Task: estimate the ML-r2SCAN result for Ga3Ag3S2O4 in C2/m.
Answer: average linear thermal expansivity at T = 300 K 8.6 ppm/K

Task: estimate the ML-r2SCAN result for IrSb2 in Pnnm.
Answer: average linear thermal expansivity at T = 300 K 7.5 ppm/K